Estimated by a model fitted to DFT

With ML-estimated HSE06, we obtain for Be_In–Zn_In in bixbyite indium(III) oxide in Ia-3 a binding energy (positive if they attract) (Fermi level at the host's own trapped hole's level) of 0.83 eV.
With ML-predicted HSE06, we obtain for Ag_Zr–F_i in baddeleyite (zirconium dioxide) a binding energy (positive if they attract) (between neutral defects) of 1.37 eV.